Rough figures, taken from calculations and perturbed at random.

Approximate r2SCAN+rVV10 with HSE06 band edges hole barrier from the lower sheet into the upper for 1L-MgPSe<sub>3</sub>/1L-BiOBr (remark: this method failed a lab check: barrier for holes): about -1.30 eV.
In approximate r2SCAN+rVV10 with HSE06 band edges, the hole barrier from the lower sheet into the upper associated with PdS2 on ZrSeS (remark: this method failed a lab check: barrier for holes) is -0.3 eV.
Method: approximate r2SCAN+rVV10 with HSE06 band edges; property: hole barrier from the lower sheet into the upper; structure: 1L-GaSe/1L-HfSeS (remark: this method failed a lab check: barrier for holes); value: 0.54 eV.
The approximate r2SCAN+rVV10 with HSE06 band edges result for the hole barrier from the lower sheet into the upper of 1L-PtSeTe/1L-HfSeS (remark: unreliable, as it has next to no gap; this method failed a lab check: barrier for holes) is -1.17 eV.
Estimated hole barrier from the lower sheet into the upper for 1L-CdI<sub>2</sub>/1L-Cu<sub>2</sub>WS<sub>4</sub> (remark: this method failed a lab check: barrier for holes) (approximate r2SCAN+rVV10 with HSE06 band edges): about 0.33 eV.
What does approximate r2SCAN+rVV10 with HSE06 band edges give for the hole barrier from the lower sheet into the upper of 1L-Mo<sub>x</sub>W<sub>1−x</sub>Se<sub>2</sub> (x = 0.75)/1L-BiITe (remark: this method failed a lab check: barrier for holes)? 0.22 eV.
For MoTe2 on GaS (remark: this method failed a lab check: barrier for holes), approximate r2SCAN+rVV10 with HSE06 band edges gives the hole barrier from the lower sheet into the upper as about -2.1 eV.
Turning to WTeSe on Mo0.5W0.5S2 (remark: this method failed a lab check: barrier for holes), the approximate r2SCAN+rVV10 with HSE06 band edges hole barrier from the lower sheet into the upper amounts to -0.9 eV.
Question: For 1L-PtSTe/1L-Mo<sub>x</sub>W<sub>1−x</sub>S<sub>2</sub> (x = 0.25) (remark: this method failed a lab check: barrier for holes), what is the hole barrier from the lower sheet into the upper in approximate r2SCAN+rVV10 with HSE06 band edges? Answer: about -1.29 eV.
For 1L-BN/1L-In2Se3-oct (remark: this method failed a lab check: barrier for holes), approximate r2SCAN+rVV10 with HSE06 band edges gives the hole barrier from the lower sheet into the upper as about 0.00 eV.
Approximate r2SCAN+rVV10 with HSE06 band edges hole barrier from the lower sheet into the upper for WTeSe on MoSeS (remark: this method failed a lab check: barrier for holes): about -0.88 eV.
Evaluating the hole barrier from the lower sheet into the upper for 1L-PtSe<sub>2</sub>/1L-Mo<sub>x</sub>W<sub>1−x</sub>S<sub>2</sub> (x = 0.25) (remark: this method failed a lab check: barrier for holes) with approximate r2SCAN+rVV10 with HSE06 band edges gives about -0.09 eV.
Next is ZrSSe on WS2 (remark: this method failed a lab check: barrier for holes), where approximate r2SCAN+rVV10 with HSE06 band edges puts the hole barrier from the lower sheet into the upper at 0.55 eV.
Our approximate r2SCAN+rVV10 with HSE06 band edges estimate of the hole barrier from the lower sheet into the upper for 1L-MoO<sub>3</sub>/1L-MoSe<sub>2</sub> (remark: unreliable, as it has next to no gap; this method failed a lab check: barrier for holes) is 2.8 eV.
Within approximate r2SCAN+rVV10 with HSE06 band edges, the hole barrier from the lower sheet into the upper for 1L-MoSe<sub>2</sub>/1L-PtSe<sub>2</sub> (remark: this method failed a lab check: barrier for holes) comes to about -0.36 eV.
For the hole barrier from the lower sheet into the upper for 1L-MoSSe/1L-PtSSe (remark: this method failed a lab check: barrier for holes), the approximate r2SCAN+rVV10 with HSE06 band edges value is about -0.21 eV.
